Output of a DFT surrogate for known or invented materials.

Task: estimate the ML model of a dielectric-dependent hybrid + spin-orbit coupling result for Bi0.5La0.5ScO3/barium stannate, coherently strained to (001)-oriented BiAl0.25Sc0.75O3 (remark: this method failed a lab check).
Answer: valence-band offset (La0.5Bi0.5ScO3 minus BaSnO3) 1.7 eV

Q: What does ML-DFT (r2SCAN) give for orthorhombic MnV3NiTe8 (Cmcm, #63)?
A: The ΔE_f is -0.4 eV/atom.

Task: estimate the ML-r²SCAN with HSE06's shift result for amorphous Se-Sb-Zn (31 at.% Sb and 6 at.% Zn, balance Se) (remark: a learned potential made the glass; this method failed a lab check).
Answer: estimated band gap energy by the Tauc method 1.4 eV

Task: estimate the ML-DFT (r2SCAN) result for a (331)-oriented surface of cubic NaAgFe2S4 (Fm-3m, #225).
Answer: γ_surf 0.4 J/m2

Task: estimate the ML-r²SCAN+rVV10 result for trigonal RbNaInIO3 (P3, #143).
Answer: hole effective mass 3.2 m_e

Task: estimate the ML-r²SCAN+rVV10 result for amorphous Se-Ge-Te-In (28 at.% Ge, 23 at.% Te and 19 at.% In, balance Se) (remark: a learned potential made the glass).
Answer: mass density ρ_m 5.4 g/cm^3

Q: What does ML-hybrid DFT (HSE06) give for triclinic BaInO3 (P-1, #2)?
A: The estimated energy gap is 3.5 eV.

Task: estimate the ML-DFT (r2SCAN) result for a (331)-oriented surface of cubic NaTl2FeF6 (Fm-3m, #225).
Answer: γ_surf 0.4 J/m2